Estimates for ideal, clean interfaces

crystal	functional	remark	result
P-3m1 Ti2O(10-10) on Pnma Ca2Si(100)	ML-estimated r2SCAN+rVV10	this method failed a lab check: work of separation	work of interfacial separation 2.2 J m-2
Nb$_{5}$Si$_{3}$(101) on top of Ba$_{2}$MgWO$_{6}$(111)	ML-estimated r2SCAN+rVV10	this method failed a lab check: work of separation	work of interfacial separation 2.2 J m-2
tetragonal MoO$_{2}$(100) on top of NbTe$_{2}$(20-1)	ML-estimated r2SCAN+rVV10	-	work of interfacial separation 0.3 J m-2
I4/mmm WSi2(001) on Fm-3m K2Pt(111)	ML-estimated r2SCAN+rVV10	this method failed a lab check: work of separation	work of interfacial separation 1.9 J m-2
In(001) on top of SrSb$_{2}$O$_{6}$(10-12)	ML-estimated r2SCAN+rVV10	this method failed a lab check: work of separation	work of interfacial separation 1.3 J m-2
SrTiO$_{3}$(110) on top of Ga$_{2}$AsP(112) [zincblende (110)]	ML-estimated r2SCAN+rVV10	-	work of interfacial separation 1.2 J m-2
P21/c Pt5Se4(001) on Fm-3m LaMg3(110)	ML-estimated r2SCAN+rVV10	-	work of interfacial separation 2.4 J m-2
Mg(0001) on top of VIr$_{3}$(110)	ML-estimated r2SCAN+rVV10	-	work of interfacial separation 3.7 J m-2
VH$_{2}$(111) on top of ZrTe$_{2}$(0001)	ML-estimated r2SCAN+rVV10	-	work of interfacial separation 0.5 J m-2
Ta$_{2}$AlC(0001) on top of TiTe$_{2}$(0001)	ML-estimated r2SCAN+rVV10	-	work of interfacial separation 1.9 J m-2
Pb(001)/NbB(010) (CrB structure)	ML-estimated r2SCAN+rVV10	this method has passed no lab check, and failed one on pairs that react	work of separation (WoS) 2.2 J m-2
Pm-3m LuMg(100) on P63/mmc Ta2AlC(0001)	ML-estimated r2SCAN+rVV10	-	work of interfacial separation 3.6 J m-2
Pnma ZrGe(110) on Cmcm ZrSi2(010)	ML-estimated r2SCAN+rVV10	-	work of interfacial separation 2.6 J m-2
TaP(101) on top of Nb$_{5}$Ge$_{3}$(101)	ML-estimated r2SCAN+rVV10	-	work of interfacial separation 3.8 J m-2
WTe$_{2}$(001) on top of cubic CdSe(100)	ML-estimated r2SCAN+rVV10	this method failed a lab check: work of separation	work of interfacial separation 0.3 J m-2
Fe$_{2}$B(001) on top of InF$_{3}$(10-11)	ML-estimated r2SCAN+rVV10	this method failed a lab check: work of separation	work of interfacial separation 1.5 J m-2